At the ML-r2SCAN level, monoclinic Al23Ge6RuO48 (Pm) shows a hole mass of 25.9 m_e. At the ML-r²SCAN0 level, trigonal RaMn2ZnW2O10 (P3121) shows a static dielectric constant of 12.1. According to ML-r²SCAN+rVV10, amorphous Si41B35P24 oxide (remark: a learned potential made the glass) has a density of 2.21 g/cm³. At the ML-GW (G0W0 from HSE06) level, monoclinic Ag2HgGeTe3Se (Cm) shows an estimated band gap of 0.55 eV. According to ML-r2SCAN, the trigonal Mg4Ta2O9 (0001) surface (P-3c1) has an ionization potential of 5.67 eV. At the ML-r2SCAN level, tetragonal NdRhGe3 (I4mm) shows a shear modulus of 46.6 GPa. According to ML-r2SCAN, Fe5Rh4Ge (C2/m) has an estimated band gap of 0.00 eV. According to ML-r2SCAN, a largely disordered Cd3Al/a-HfO2 gate stack, with 2 O/nm² at the interface (remark: a learned potential made the glass) has a unrelaxed work of separation of 2.54 J/m². At the ML-r²SCAN, without spin-orbit coupling, over all directions level, orthorhombic CaY2Te4 (Pnma) shows an electron effective mass of 0.47 m_e. At the ML model of a learned potential level, non-crystalline Ga0.14Se0.86 shows a density of 4.25 g/cm³. According to ML-r2SCAN, a CuAl/a-HfO2 gate stack (remark: a learned potential made the glass; this method failed a lab check) has an effective work function of 3.57 eV. At the ML-r2SCAN level, F and Ca on each other's sites in CaIF (P4/nmm) (charge: 0) shows an energy to exchange two nearby atoms of 5.49 eV. At the ML-r²SCAN with HSE06 band edges level, substitutional In on the Zn site in tetragonal YZnAsO (P4/nmm) (at the chemical potential limit most favorable to the defect) (remark: further charges may be stable) shows a formation energy with Fermi level in mid gap of 1.15 eV. At the ML-r²SCAN, quasi-harmonic to first order level, tetragonal YVO4 (yttrium orthovanadate) (I41/amd) shows a mean linear thermal expansion at 300 K by r2SCAN of 3.6 10⁻⁶/K. According to ML-r²SCAN+rVV10 with HSE06 band edges, the Ir(111)/ZnF2(110) interface has an electron barrier of 2.04 eV. According to an ML model of a learned potential, amorphous Y53Si47 oxynitride with 37% N has a density of 4.23 g/cm³. At the ML-r2SCAN level, a pair of Pt_Ta and Ta_Pt antisite defects in orthorhombic NiPtTaTe2 (Pnma) (charge: 0) shows an energy to exchange two nearby atoms of 2.65 eV. According to ML-r2SCAN, orthorhombic Zr2Nb2AsCo (Amm2) has a plasma frequency of 2.50 eV. At the ML-r²SCAN+rVV10 level, Sc2O2S(0001) covered by TaIr3(111) (remark: this method failed a lab check) shows a work of separation of 1.56 J/m². At the ML-r²SCAN+rVV10 with HSE06 band edges level, Ba3In2O6(001) deposited on CuInSe2(110) shows a valence offset (film less substrate) of -1.43 eV. According to ML-r²SCAN+rVV10, BL TaBiTe3 (remark: this method failed a lab check) has a work of separation of 0.324 J/m². At the ML-r²SCAN+D3 level, non-crystalline Ga0.05Ge0.3Te0.65 (remark: a learned potential made the glass) shows a formation energy of 0.02 eV/atom. According to ML-r2SCAN, MgMn3BeZn3O11 (R-3m) has a shear modulus of 82 GPa. According to ML-r2SCAN, tetragonal Mg3GeO5 (P-4m2) has an estimated band gap of 3.01 eV.